Properties predicted by machine learning for materials that may not exist.

We ran ML-r2SCAN+rVV10 on amorphous Ga74K17Ti9 oxide (remark: a learned potential made the glass) and found that its mass density is 4.5 g/cm³.

We ran ML-r2SCAN+rVV10 on glassy Ge23.4Ti7.6Nb2O67 (remark: a learned potential made the glass) and found that its mass density is 3.7 g/cm³.

When amorphous Sn0.57Te0.16Se0.15S0.12 is calculated with ML-r2SCAN+rVV10 (remark: a learned potential made the glass), the mass density is 5.6 g/cm³.

We ran ML-r2SCAN+rVV10 on glassy Ta28.6Sr3.9O52N15.5 (remark: a learned potential made the glass) and found that its mass density is 7.8 g/cm³.

When amorphous Zn40Fe40P20 oxide is calculated with ML-r2SCAN+rVV10 (remark: a learned potential made the glass), the mass density is 4.6 g/cm³.

When glassy Te18Ti14.3Zr1O66.7 is calculated with ML-r2SCAN+rVV10 (remark: a learned potential made the glass), the mass density is 4.9 g/cm³.

When glassy Mg40.4B5.4Sr2.9O51.3 is calculated with ML-r2SCAN+rVV10 (remark: a learned potential made the glass), the mass density is 3.0 g/cm³.

When glassy Ta18.7La12.3Hf1.3O67.7 is calculated with ML-r2SCAN+rVV10 (remark: a learned potential made the glass), the mass density is 7.4 g/cm³.

When amorphous Ge33Te43Se24 is calculated with ML-r2SCAN+rVV10 (remark: a learned potential made the glass), the mass density is 5.0 g/cm³.

When glassy GaGeSeS (atomic ratio Ga:Ge:Se:S = 18:30:16:36) is calculated with ML-r2SCAN+rVV10 (remark: a learned potential made the glass), the mass density is 4.0 g/cm³.

When non-crystalline TaLaP (atomic ratio Ta:La:P = 81:9:10) is calculated with ML-r²SCAN (remark: a learned potential made the glass), the mass density is 13.9 g/cm³.

We ran ML-r2SCAN+rVV10 on glassy Zn24Hf16.3Al5O35.5N19.1 (remark: a learned potential made the glass) and found that its mass density is 7.2 g/cm³.

We ran ML-r2SCAN+rVV10 on glassy Sr12.9Te10.9La10.9Al5.7O59.6 (remark: a learned potential made the glass) and found that its mass density is 5.1 g/cm³.

When amorphous W48Se47Ge5 oxide is calculated with ML-r2SCAN+rVV10 (remark: a learned potential made the glass), the mass density is 5.1 g/cm³.

We ran ML-r2SCAN+rVV10 on glassy TiSiSbSe (atomic ratio Ti:Si:Sb:Se = 20:10:4:66) (remark: a learned potential made the glass) and found that its mass density is 4.1 g/cm³.

When amorphous Ti60Mo31Pd9 is calculated with ML-r²SCAN (remark: a learned potential made the glass), the mass density is 6.9 g/cm³.